HfSi contact on AlGaN2(10-10)
functional: ML-r2SCAN meta-GGA
γ_int: 1.02 J/m2

monolayer WSSe (Se side down) on Cu(100)
functional: ML-r²SCAN+rVV10
unrelaxed separation energy per unit area: 0.83 J/m2

Ta0.86Sn0.14O2.43 glass
functional: ML-r²SCAN with HSE06's shift
remark: a learned potential made the glass; this method failed a lab check
estimated Tauc gap energy E_T: 4.55 eV

TiNbAl2Ge2 (Amm2)
functional: ML-r2SCAN meta-GGA
modulus of elasticity in shear: 89 GPa